Approximate values: calculated results with some random noise added.

The value we adopt for the approximate r2SCAN binding energy (positive if they attract) (Zn_Si(-1) + Zn_Si(0) → Zn_Si–Zn_Si(-1)) of the zinc–zinc complex (Zn(Si)–Zn(Si)) in elemental silicon-I is 1.3 eV.
For the hole barrier for a-HfO2 with a crystalline Rh3Hf metal gate, with 2 interfacial O atoms per nm² (remark: a learned potential made the glass; doubtful), the approximate r²SCAN with HSE06 band edges value is 3.85 eV.
Approximate HSE06 | beryllium interstitial migration in diamond-cubic elemental silicon (q=+2) (remark: The lowest form's or the saddle's largest moves, in the smaller cell and then in HSE06, add up to over 0.8 Å, so HSE06's value is less sure) | migration barrier (in all three dimensions) | about 0.16 eV
System: the carbon–carbon complex (C(O)–C(O)) in α-aluminum(III) oxide (remark: C_O–C_O(-4) may not be converged; a level of C_O–C_O may be missing); functional: approximate HSE06; transition level below conduction band (-2/-4): 2.25 eV.
The electron barrier from the lower sheet into the upper obtained with approximate r²SCAN+rVV10 with HSE06 band edges for a LaOBr/BiTeI heterobilayer is about 2.44 eV.
In the approximate r2SCAN description of molybdenum-vacancy-assisted migration of molybdenum-site palladium in bcc molybdenum, the activation energy of diffusion is about 3.46 eV.
Next is N migration by the interstitial mechanism in ZrO2 (P42/nmc, tetragonal, charge +3) (remark: The lowest form's or the saddle's largest moves, in the smaller cell and then in HSE06, add up to over 0.8 Å, so HSE06's value is less sure), where approximate HSE06 puts the migration barrier (in all three dimensions) at 0.85 eV.
Using approximate HSE06 with spin–orbit coupling, we find that the shift of the electron barrier for the selenium dopant replacing silicon at film site 10, next to 5 Ti and 4 Si atoms, in sample 24 of an amorphous Ti0.50Si0.50 contact to silicon is 0.1 eV.
If you need the segregation energy (from the interior of In0.5Ga0.5As) for interfacial N occupying As or P lattice sites in the In0.5Ga0.5As/InP(001) heterostructure (1.43 x 10^14 cm^-2), approximate HSE06 gives -0.1 eV.
For the fluorine–oxygen complex (F(C)–O(i)) in 4H-carborundum, the binding energy (positive if they attract) (Fermi level at the conduction band's bottom) expected from approximate HSE06 is about 3.80 eV.
If you need the binding energy (positive if they attract) (between neutral defects) for the aluminum–aluminum complex (Al(Sn)–Al(Sn)) in rutile tin(IV) oxide (P42/mnm), approximate HSE06 gives about 0.1 eV.
Q: What is the approximate r²SCAN with HSE06 band edges electron barrier for AlGaN2(000-1) covered by Gd (remark: this method failed its lab check; 4f levels left out)? A: 0.8 eV.
Property: binding energy (positive if they attract) (between neutral defects); system: the tellurium–zinc complex (Te(P)–Zn(Ga)) in zinc-blende gallium monophosphide (F-43m); approximate HSE06 value: about 2.91 eV.
Estimated hole barrier from the lower sheet into the upper for a GeH/SiH heterobilayer (remark: this method failed a lab check: barrier for holes) (approximate r²SCAN+rVV10 with HSE06 band edges): about -0.32 eV.
In this work, the hole barrier from the first layer into the second for the In0.625Al0.25Ga0.125As–InP heterointerface on a (001) InP substrate at the approximate HSE06 with spin–orbit coupling level is 0.5 eV.
